Surrogate-model predictions

wurtzite GaN, complex of Cd at a Ga site and a C interstitial
functional: ML-HSE06
binding energy when E_F lies at mid-gap: 1.12 eV

silicon, Co_i-Si_i complex
functional: surrogate HSE06
binding energy for all-neutral constituents: 1.56 eV

monoclinic HfO2, first-neighbour pair formed by Be substituting for Hf and the Be_i defect
functional: ML-estimated HSE06
fixed-charge binding energy (q = +2): 1.35 eV

4H-SiC, complex formed by a Te substitutional on C and a vanadium interstitial
functional: ML-predicted hybrid DFT (HSE06)
binding energy Eb (positive means attraction) for (Te_C–vanadium_i)²⁺ from Te_C²⁺ + vanadium_i⁰: 0.57 eV

wurtzite ZnO (P63mc), Cl on O's site next to P on Zn's site
functional: ML-HSE06
binding energy (attraction positive) for Cl_O(+1) + P_Zn(+1) → Cl_O–P_Zn(+2): -0.47 eV

orthorhombic Si2N2O, complex of one Nb atom in place of a host Si atom and the Zn_Si substitutional defect at nearest-neighbour separation
functional: ML-HSE06
binding energy (positive if they attract) (between neutral defects): 3.37 eV

monoclinic zirconia, vanadium interstitial paired with hafnium on the zirconium site
functional: surrogate HSE06
association energy for (Hf_Zr-vanadiumᵢ)′′ formed from Hf_Zr× + vanadiumᵢ′′ (energy cost of separating the pair): 0.1 eV

zinc-blende GaP (F-43m), V_P vacancy paired with an iron interstitial
functional: surrogate HSE06
defect-pair binding energy for v_P(-2) + Fe_i(0) → v_P–Fe_i(-2): 1.68 eV

bulk 2H-WS2, Ti substituting for W paired with one N atom in place of a host S atom at nearest-neighbour distance
functional: ML-HSE06
defect-pair binding energy for N_S(-1) + Ti_W(-2) → N_S–Ti_W(-3): -1.1 eV

wurtzite AlN (P63mc), complex of a single Al vacancy and In substituting for Al at nearest-neighbour separation
functional: ML-predicted HSE06
stabilization energy of the pair in In_Al(0) + v_Al(-3) → In_Al–v_Al(-3): 0.15 eV

alpha-quartz SiO2 (P3221), Na_i-O_i pair
functional: surrogate HSE06
binding energy (positive if they attract) (Na_i(+1) + O_i(-2) → Na_i–O_i(-1)): 2.9 eV

bixbyite In2O3, Ca at an In site next to a H_i interstitial
functional: ML-HSE06
binding energy (positive if they attract) (Ca_In(-1) + H_i(+1) → Ca_In–H_i(0)): 0.74 eV

β-Ga2O3, Na on Ga's site next to interstitial H
functional: ML-estimated HSE06
charge-neutral pair binding energy: 4.17 eV

bixbyite Sc2O3, vacant O site immediately neighbouring the Fe_Sc substitutional defect
functional: ML-estimated HSE06
binding energy (positive if they attract) (Fe_Sc(+1) + v_O(+2) → Fe_Sc–v_O(+3)): -0.15 eV

Hf0.5Zr0.5O2 in hafnia's polar orthorhombic form, with Hf and Zr in alternate (001) planes, Zn_Zr substitution beside Ag replacing a Hf atom
functional: ML-estimated HSE06
energy lowering upon pairing, Ag_Hf(-1) + Zn_Zr(-1) → Ag_Hf–Zn_Zr(-2): 0.71 eV

diamond-cubic Ge (Fd-3m), first-neighbour pair formed by a single Na interstitial and a single Li interstitial
functional: ML-HSE06
complex binding energy for total charge 0: 0.05 eV

wurtzite BeO, empty O lattice site with Nb occupying one Be site as its nearest neighbour
functional: ML-estimated HSE06
complex binding energy, Nb_Be(0) + v_O(0) → Nb_Be–v_O(0): 3.13 eV

alpha-Al2O3 (R-3c), P_Al substitutional defect paired with the Ti-on-Al substitution at nearest-neighbour distance
functional: surrogate HSE06
reaction energy gain for P_Al(-3) + Ti_Al(-1) → P_Al–Ti_Al(-4): 0.45 eV

BN (F-43m), Mn_i defect as a nearest neighbour of substitutional W on the B site
functional: ML-estimated HSE06
binding energy of the pair in charge state +1: 1.76 eV

tetragonal rutile SnO2, Na substituting for Sn paired with a single Li interstitial at nearest-neighbour distance
functional: ML-HSE06
neutral binding energy: 3.19 eV

diamond, As occupying one C site paired with one Te atom in place of a host C atom at nearest-neighbour distance
functional: ML-estimated HSE06
binding energy of the pair in charge state +3: -3.84 eV

rhombohedral LaAlO3 (R-3c), Ga on La's site next to Sn on La's site
functional: ML-HSE06
charge-conserving binding energy for Ga_La(-2) + Sn_La(-1) → Ga_La–Sn_La(-3): 0.16 eV

zinc-blende InP (F-43m), complex of substitutional gallium on the phosphorus sublattice and a hydrogen interstitial
functional: ML-estimated HSE06
complex binding energy, Ga_P(-2) + H_i(+1) → Ga_P–H_i(-1): 1.37 eV

zinc-blende ZnTe, complex of one Zr atom in place of a host Zn atom and the Mg_Zn substitutional defect at nearest-neighbour separation
functional: surrogate HSE06
binding energy (Fermi level at the conduction band's bottom): 0.11 eV

alpha-quartz GeO2, single P atom replacing O immediately neighbouring a single Na interstitial
functional: surrogate HSE06
association energy for P_O(-1) + Na_i(+1) → P_O–Na_i(0): 1.22 eV

2H-MoS2 (P63/mmc), Fe_Mo substitutional defect immediately neighbouring O occupying one S site
functional: ML-HSE06
equilibrium binding energy at the conduction band's bottom: 0.01 eV

α-SnO (P4/nmm), Zr_Sn-C_i pair
functional: ML-predicted HSE06
pair binding energy (Zr_Sn(0) + C_i(+2) → Zr_Sn–C_i(+2)): 0.32 eV

anatase TiO2 (I41/amd), V_Ti-C_i pair
functional: ML-HSE06
binding energy evaluated at the conduction band's bottom: 2.13 eV

zinc-blende GaAs, Ca on the Ga site next to interstitial Ni
functional: estimated HSE06
reaction energy gain for Ca_Ga(-1) + Ni_i(+1) → Ca_Ga–Ni_i(0): 0.53 eV

hexagonal La2O3, Zn substituting for La with one Sr atom in place of a host La atom as its nearest neighbour
functional: estimated HSE06
binding energy (positive if they attract) (Sr_La(-1) + Zn_La(-3) → Sr_La–Zn_La(-4)): -0.16 eV